Neural-network predictions for materials that may not exist

ML-r2SCAN meta-GGA run on Ta5Rh (C2/m), (01-15) surface finished: WF = 4.6 eV
an ML model of a learned potential run on S₅₇Te₄₃ glass finished: ρ = 4.0 g/cm3
ML-r2SCAN meta-GGA run on Sc₂CAs(101̄2) surface (P6₃/mmc) finished: γ_surf = 1.2 J m⁻²
ML-HSE06 hybrid DFT run on K₂CdSiS₄ (C2/c) finished: estimated VBM–CBM gap = 3.6 eV